Machine-learning estimates, not calculations

In(101)/LiTaO₃(112̄0) (lithium niobate type) by surrogate r2SCAN+rVV10 (remark: this method failed a lab check: a work of adhesion's change between two substrates) → work of separation 0.58 J m-2
P4/nmm PrOI(001)/I4/mmm RbAgO(110) by surrogate r2SCAN+rVV10 → work of separation 0.19 J m-2
P2₁/m TaS₃(101̄)/P6₃/mmc Pt₂Si₃(0001) by surrogate r2SCAN+rVV10 → work of separation 0.83 J m-2
P2₁/c Co₂Al₉(101)/Fd3̄m PrMg₂(111) by surrogate r2SCAN+rVV10 → work of separation 2.69 J m-2
P3̄m1 SrZn₂As₂(101̄1)/P3̄m1 CaMg₂As₂(101̄1) by surrogate r2SCAN+rVV10 → work of separation 1.27 J m-2
P63/m Nb3S4(10-10) on Pm-3m Cu3Au(110) by surrogate r2SCAN+rVV10 → work of separation 1.9 J m-2
I4₁md NbP(001)/I4₁/a CaWO₄(001) by surrogate r2SCAN+rVV10 (remark: this method failed a lab check: work of separation) → work of separation 1.84 J m-2
Cmcm SrSn(111)/Pm3̄n V₃Si(110) by surrogate r2SCAN+rVV10 → work of separation 2.26 J m-2
Fd3̄m Ti₂C(111)/Fd3̄m LaRh₂(111) by surrogate r2SCAN+rVV10 → work of separation 3.24 J m-2
Pm3̄m FeNi₃(110)/P2₁3 PtAl(100) by surrogate r2SCAN+rVV10 → work of separation 3.37 J m-2
P2₁/m Ta₂Se₃(101̄)/F4̄3m GaAs(110) by surrogate r2SCAN+rVV10 (remark: this method failed a lab check: work of separation) → work of separation 0.33 J m-2
P4/mbm Nb₃Si₂(110)/P6₃/mmc RhTe(101̄0) by surrogate r2SCAN+rVV10 → work of separation 3.02 J m-2
P2₁/m NbSe₃(001)/Pnma NiGe(011) by surrogate r2SCAN+rVV10 → work of separation 0.87 J m-2
P6/mmm YB₂(101̄0)/R3̄ YI₃(0001) by surrogate r2SCAN+rVV10 (remark: this method failed a lab check: work of separation) → work of separation 0.62 J m-2
Cmcm CrB(010)/Fm3̄m NdS(100) by surrogate r2SCAN+rVV10 → work of separation 2.88 J m-2
I4/mmm In(001) on Pnma YF3(010) by surrogate r2SCAN+rVV10 (remark: this method failed a lab check: work of separation) → work of separation 0.26 J m-2